Surrogate-model predictions

[estimated r2SCAN+rVV10] HfB2(11-20)/TiAl3(001) stack: work of interfacial separation = 4.19 J m-2
[estimated r2SCAN+rVV10] AgMg(110) on Ti-ended Ti5Si3(10−11) (Mn5Si3 structure) (remark: this method has passed no lab check, and failed one on pairs that react): work of separation (WoS) = 2.32 J m-2
[estimated r2SCAN+rVV10] P21/c MoO2(010) on Pm-3m BaMoO3(110): work of interfacial separation = 1.69 J m-2
[estimated r2SCAN+rVV10] LaSeF(0001)/LiO(10-10) stack: work of interfacial separation = 1.14 J m-2
[estimated r2SCAN+rVV10] hexagonal Si3N4(10-10)/SrS(100) stack: work of interfacial separation = 1.27 J m-2
[estimated r2SCAN+rVV10] Pm-3m NbO(100) on P-6m2 NbN(10-11): work of interfacial separation = 3.82 J m-2
[estimated r2SCAN+rVV10] Ca(110)/TbAs(100) stack: work of interfacial separation = 1.55 J m-2
[estimated r2SCAN+rVV10] SiSe2(010)/cubic CuI(100) stack: work of interfacial separation = 0.39 J m-2
[estimated r2SCAN+rVV10] interface between Pb(001) and LiF(001) (remark: this method failed a lab check: a work of adhesion's change between two substrates): work of separation (WoS) = 0.23 J m-2
[estimated r2SCAN+rVV10] Pm-3m YPt3(110) on P-3m1 Pr2O2S(0001) (remark: this method failed a lab check: work of separation): work of interfacial separation = 1.66 J m-2
[estimated r2SCAN+rVV10] Nb6C5(021)/Os(10-10) stack: work of interfacial separation = 4.12 J m-2
[estimated r2SCAN+rVV10] As2Te3(001)/Sb2TeSe2(0001) stack: work of interfacial separation = 0.28 J m-2
[estimated r2SCAN+rVV10] RuO2(100)/CuSe2(101) stack: work of interfacial separation = 0.62 J m-2
[estimated r2SCAN+rVV10] InP(110)/LaScO3(001) stack: work of interfacial separation = 1.32 J m-2
[estimated r2SCAN+rVV10] Pnma PtGe(001) on P-3m1 Ta2C(01-11): work of interfacial separation = 2.98 J m-2
[estimated r2SCAN+rVV10] Fe2O3(0001)/BaMg2P2(0001) stack: work of interfacial separation = 2.06 J m-2
[estimated r2SCAN+rVV10] ilmenite-type CaSnO3(01-12)/BaMgF4(010) stack: work of interfacial separation = 0.85 J m-2
[estimated r2SCAN+rVV10] Pd(110)/Mo(110) stack: work of interfacial separation = 4.94 J m-2
[estimated r2SCAN+rVV10] Ti(10-10)/KBrO3(11-20) stack (remark: this method failed a lab check: work of separation): work of interfacial separation = 8.32 J m-2
[estimated r2SCAN+rVV10] I41/a AgTcO4(001) on R-3c Ga2O3(01-12): work of interfacial separation = 1.32 J m-2
[estimated r2SCAN+rVV10] Pt3Ge(101)/ZrMo2(111) stack: work of interfacial separation = 5.4 J m-2
[estimated r2SCAN+rVV10] K2Pt(110)/RbCaF3(110) stack: work of interfacial separation = 0.61 J m-2
[estimated r2SCAN+rVV10] Nb2B3(010)/GdNbO4(110) stack (remark: this method failed a lab check: work of separation): work of interfacial separation = 1.61 J m-2
[estimated r2SCAN+rVV10] LaMg3(110)/SrO(100) stack (remark: this method failed a lab check: work of separation): work of interfacial separation = 0.77 J m-2
[estimated r2SCAN+rVV10] TaC(100)/CrB(010) stack: work of interfacial separation = 3.82 J m-2
[estimated r2SCAN+rVV10] NiSi2(110)/body-centered cubic W(100) stack: work of interfacial separation = 4.47 J m-2
[estimated r2SCAN+rVV10] Fm-3m Ag(110) on P63/mmc Ta3AlC2(0001): work of interfacial separation = 2.98 J m-2
[estimated r2SCAN+rVV10] Mo(110)/Ga2AsP(100) [zincblende (110)] stack (remark: this method failed a lab check: work of separation): work of interfacial separation = 2.9 J m-2
[estimated r2SCAN+rVV10] Pm-3m NbO(100) on P63/mmc Cd(0001): work of interfacial separation = 1.98 J m-2
[estimated r2SCAN+rVV10] interface between Ca(111) and ZnO(11−20) (remark: this method failed a lab check: a work of adhesion's change between two substrates): work of separation (WoS) = 2.01 J m-2
[estimated r2SCAN+rVV10] Im-3m W(110) on R3m NiS(11-20): work of interfacial separation = 3.57 J m-2
[estimated r2SCAN+rVV10] YB6(111)/Ba5Ta4O15(0001) stack (remark: this method failed a lab check: work of separation): work of interfacial separation = 0.93 J m-2